Estimates, from a fitted model

For each compound: ML-estimated mean atomic volume [Å³]; ML-estimated thermal conductivity [W/(m K)]; ML-estimated formation enthalpy per atom [eV/at.]
CsK4CdOs2Br15: 33 0.476 -1.17
Si7H6Se2N3ClO4: 15.6 2.34 -1.24
Pr6O49F8: 15.4 1.43 -1.08
CoBrS: 20 4.77 -0.56
KMn0.2Ti1.8O4: 13.3 2.70 -3.03
Ag2BH4C5Cl3O3: 14.4 0.82 -0.57
BaBSClO: 22 1.25 -2.37
CsCaBr2.5I0.5: 38 0.60 -2.26